# Values estimated by a neural network for real and hypothetical materials

When AlP/Al0.1875Ga0.8125As on GaAs0.6875Sb0.3125(001) is calculated with ML-HSE06 + spin-orbit coupling (remark: this method failed a lab check), the valence-band offset (AlP minus Al0.1875Ga0.8125As) is -0.7 eV.
We ran ML-r2SCAN on Ni3Si on H-terminated diamond(111) and found that its specific interface energy γ_i is 1.0 J m⁻².
We ran ML-r2SCAN+rVV10 on F-43m InSb(110) on Fm-3m CaSe(100) (remark: this method failed a lab check) and found that its work of separation W_sep is 0.3 J m⁻².
We ran ML-r2SCAN on an AuBi gate electrode on amorphous HfO2 (remark: a learned potential made the glass; this method failed a lab check) and found that its Φ_m,eff is 4.3 eV.